# Approximate values from a learned model for real and hypothetical materials (not first-principles results)

Task: estimate the ML-r²SCAN+rVV10 shifted to the HSE06 gap result for NaSbSnTe3 (space group P21/m).
Answer: 589 nm refractive index 5.18

Task: estimate the ML-r²SCAN shifted to the HSE06 gap result for aluminum fluoride (AlF3) (space group P21/m).
Answer: 589 nm refractive index 1.352

Q: What does ML-r²SCAN shifted to the HSE06 gap give for RhRuCl6 (space group P312)?
A: The 589 nm refractive index is 2.65.

Q: What does ML-r²SCAN+rVV10 shifted to the HSE06 gap give for K2UAlTe5 (space group P42/mmc)?
A: The 589 nm refractive index is 2.72.